Surrogate-model predictions

ML-estimated r2SCAN+rVV10 gives the TaN(11-20) [P-62m]/Ta(110) interface a work of separation per unit area of 4.85 J/m2. ML-estimated r2SCAN+rVV10 predicts that the NiSb(10-11)/CsICl2(01-12) interface (remark: this method failed a lab check: work of separation) has a work of separation per unit area of 1.11 J/m2. ML-estimated r2SCAN+rVV10 gives the Pd2B(110)/PbTe(100) interface (remark: this method failed a lab check: work of separation) a work of separation per unit area of 1.29 J/m2. ML-estimated r2SCAN+rVV10 gives the YNi2(111)/RhF3(0001) interface (remark: this method failed a lab check: work of separation) a work of separation per unit area of 6.02 J/m2. ML-estimated r2SCAN+rVV10 predicts that the IrO2(110)/LiF(100) interface (remark: this method failed a lab check: work of separation) has a work of separation per unit area of 1.04 J/m2. ML-estimated r2SCAN+rVV10 gives the Na3Sb(10-10)/GaP(110) interface a work of separation per unit area of 0.49 J/m2. ML-estimated r2SCAN+rVV10 gives the CuAl2(101)/YGe(001) interface a work of separation per unit area of 1.91 J/m2. ML-estimated r2SCAN+rVV10 predicts that P63/mmc Hf(10-10) on F-43m CdSe(100) (remark: this method failed a lab check: work of separation) has a work of separation per unit area of 2.62 J/m2. ML-estimated r2SCAN+rVV10 predicts that the Pt3Ge2(100)/Cu2GeS3(010) interface (remark: this method failed a lab check: work of separation) has a work of separation per unit area of 1.75 J/m2. ML-estimated r2SCAN+rVV10 predicts that the Ru(0001)/ZnSnSb2(110) interface (remark: this method failed a lab check: work of separation) has a work of separation per unit area of 2.42 J/m2. ML-estimated r2SCAN+rVV10 predicts that I41md NbAs(101) on Fd-3m LaMg2(110) has a work of separation per unit area of 2.62 J/m2. ML-estimated r2SCAN+rVV10 gives the Cu(110)/ScVO4(100) interface (remark: this method failed a lab check: work of separation) a work of separation per unit area of 0.91 J/m2. ML-estimated r2SCAN+rVV10 gives the AgScO2(0001)/La2Zr2O7(110) interface a work of separation per unit area of 1.49 J/m2. ML-estimated r2SCAN+rVV10 predicts that the BaZrO3(100)/SrSnO3(010) interface has a work of separation per unit area of 2.75 J/m2. ML-estimated r2SCAN+rVV10 gives the Ta3N5(110)/CaMnO3(010) interface a work of separation per unit area of 2.14 J/m2. ML-estimated r2SCAN+rVV10 gives the HfSe3(001)/LiH(100) interface a work of separation per unit area of 0.41 J/m2.